Estimated by a model fitted to DFT

- film of monoclinic Pt6Si5(001) on hexagonal Mg(10-10): surrogate r2SCAN+rVV10 work of separation 2.66 J/m²
- film of 1T'-MoTe2(001) on cubic Cs2SnCl6(111): surrogate r2SCAN+rVV10 (remark: this method failed a lab check: work of separation) work of separation 0.25 J/m²
- film of orthorhombic PdGe(011) on TaN(10-10) (P-6m2): surrogate r2SCAN+rVV10 work of separation 1.22 J/m²
- film of cubic Ta3Al2C(100) on tetragonal Ca4As2O(001): surrogate r2SCAN+rVV10 (remark: this method failed a lab check: work of separation) work of separation 1.58 J/m²
- film of hexagonal V2AlC(0001) on tetragonal Hf3Si2(100): surrogate r2SCAN+rVV10 work of separation 4.16 J/m²
- Fm-3m Th(100) on P6/mmm ThNi2(0001): surrogate r2SCAN+rVV10 work of separation 3.89 J/m²
- Fm-3m Cu(100) on P63/mmc Ti2InN(10-10): surrogate r2SCAN+rVV10 work of separation 1.88 J/m²
- Cmc21 BaMgF4(010) on Pnnm OsP2(101): surrogate r2SCAN+rVV10 work of separation 0.36 J/m²
- film of orthorhombic ZrPtGe(001) on tetragonal K2HgO2(110): surrogate r2SCAN+rVV10 (remark: this method failed a lab check: work of separation) work of separation 1.43 J/m²
- Pm-3m LiTl(110) on Pm-3m NbIr3(110): surrogate r2SCAN+rVV10 work of separation 3.26 J/m²
- film of C15 PrMg2(111) on CsCl-type NdHg(111): surrogate r2SCAN+rVV10 work of separation 1.9 J/m²
- C2/m Nb2Se(100) on Pm-3m Cu3Au(111): surrogate r2SCAN+rVV10 work of separation 2.14 J/m²
- film of cubic MgAg(110) on rock-salt NdS(100): surrogate r2SCAN+rVV10 work of separation 1 J/m²
- film of orthorhombic IrGe(001) on cubic RbBr(100): surrogate r2SCAN+rVV10 (remark: this method failed a lab check: work of separation) work of separation 0.37 J/m²
- film of tetragonal AgYTe2(001) on SiO2(110) (I-42d): surrogate r2SCAN+rVV10 work of separation 1.36 J/m²
- film of Chevrel-phase Mo3Te4(10-11) on tetragonal MgH2(110): surrogate r2SCAN+rVV10 (remark: this method failed a lab check: work of separation) work of separation 0.62 J/m²